1. P21/m ZrTe3(10-1) on R-3m Bi2Te3(0001): ML-r²SCAN+rVV10 with HSE06 band edges (remark: this method failed a lab check) Schottky barrier to the conduction band -0.48 eV
2. CsO3 [P21]: ML-r²SCAN effective mass of electrons 17.7 m_0
3. glassy Ge34Te21Se45 (at.%): ML-r²SCAN with HSE06's shift (remark: a learned potential made the glass; this method failed a lab check) estimated Tauc gap 0.99 eV
4. Hg2CdTe2Se [#36], (010)-oriented surface: ML-r²SCAN+rVV10 surface energy 0.25 J m-2
5. strontium vanadium oxide Sr3VO5 [#130]: ML-r²SCAN+U enthalpy of formation -3.02 eV per atom
6. sodium copper tin selenide Na3CuSnSe4 [#14]: ML-HSE06 with spin-orbit coupling estimated electronic band gap 1.69 eV
7. I4/m Ba2CaWO6(001) on Cmcm MgTi2O5(001): ML-r²SCAN+rVV10 with HSE06 band edges hole barrier from the film into the substrate 0.24 eV
8. intermetallic Ba3Ca [#8]: ML-r²SCAN direction-averaged coefficient of linear thermal expansion (CLTE) at 300 K 20.2 ppm/K
9. PbTiO3/Sr0.5Pb0.5Zr0.25Sn0.75O3 on NdScO3(001): an ML model of a dielectric-dependent hybrid + SOC (remark: this method failed a lab check) hole barrier from the first layer into the second layer 0.54 eV
10. a-HfO2 with a Pt3Fe metal gate: ML-r²SCAN (remark: a learned potential made the glass) rigid work of separation 1.69 J m-2
11. two-layer ScBr2 slab: ML-r²SCAN+rVV10 (remark: this method failed a lab check) separation energy per unit area 0.199 J m-2
12. AlGaN2(100) [wurtzite (11-20)] contacted by ThN(100): ML-r²SCAN+rVV10 with HSE06 band edges (remark: this method failed a lab check) Schottky barrier to the conduction band 1.75 eV